A fitted model's guesses for known or invented materials.

Task: estimate the ML-r2SCAN+U result for Ac2CoCrO6 (space group P2_1/c).
Answer: formation energy per atom -2.91 eV atom⁻¹